1. amorphous AlScOxNy (Al:Sc = 91:9, O:N = 13:87): ML-r2SCAN+rVV10 (remark: a learned potential made the glass) Young's modulus 221 GPa